Compound; Space group; Functional; Interband ε2 (0.75 eV)
Pd2Ru3Nb3; Pmmm, No. 47; ML-r2SCAN meta-GGA; 59